tetragonal Al3IrLa3Pd2 in I41/amd, no. 141
functional: ML-r²SCAN
dip position in the reflection spectrum: 456 nm

rhombohedral AgAu3Ba2Ca3Pd3 in R3m, no. 160
functional: ML-r²SCAN
dip position in the reflection spectrum: 467 nm

tetragonal Nb3RhRuTi in P4/mmm, no. 123
functional: ML-r²SCAN
dip position in the reflection spectrum: 424 nm

HfTe in P63/mmc
functional: ML-r2SCAN+rVV10
dip position in the reflection spectrum: 466 nm